Estimates, from a fitted model

Columns: ML-estimated band gap energy [eV]; ML-estimated formation enthalpy per atom [eV/atom]; ML-estimated shear modulus [GPa]
KTaN$_{2}$ | 2.57 -1.02 36.6
EuScAgS3 | 1.78 -1.79 33.2
CsDyGeS$_{4}$ | 3.20 -1.50 14.0
Na$_{0.9}$In$_{5}$Cu$_{0.1}$S$_{8}$ | 2.06 -0.81 21.4
P2$_{1}$/c BI$_{2.99}$Br$_{0.01}$ | 3.35 -0.12 4.03
Rb$_{0.96}$K$_{0.04}$ScSe$_{2}$O$_{6}$ | 5.07 -1.96 19.5
In$_{2}$Cu$_{2}$GeSe$_{6}$ | 1.28 -0.47 20.9
Sr0.85Ba0.15CoO2 | 2.19 -2.17 43.0
Tl$_{0.8}$In$_{0.9}$Sn$_{0.1}$Se$_{2}$ | 1.74 -0.56 13.3
In$_{32}$Rh$_{6}$S$_{21}$ | 1.31 -0.57 26.7
InH12N3F5.94Cl0.06 | 6.24 -1.23 12.2
AgYS$_{2}$ | 2.59 -1.57 22.5
Tl$_{2}$Sb$_{8}$TeSe$_{12}$ | 0.79 -0.27 16.8
K$_{2}$As$_{2}$PdSe$_{6}$ | 1.43 -0.57 8.6
RbCa$_{0.98}$Cd$_{0.02}$F$_{3}$ | 10.60 -3.71 28.3
GeS0.93Se0.07 | 1.57 -0.35 22.1
AlSb$_{0.89}$P$_{0.11}$ | 1.61 -0.30 32.2
AlKSe$_{2}$ | 3.54 -1.35 10.4
AsAgS$_{3}$ | 2.04 -0.13 10.5
Se0.3As0.7 | 1.12 -0.07 18.4
EuCu$_{2}$GeS$_{3.84}$Se$_{0.16}$ | 2.22 -0.98 28.5
HoAuO$_{3}$ | 2.48 -2.10 61
P$_{0.2}$As$_{1.8}$Zn$_{3}$ | 0.98 -0.28 31.1
GaYTeS$_{6}$ | 2.06 -0.94 18.9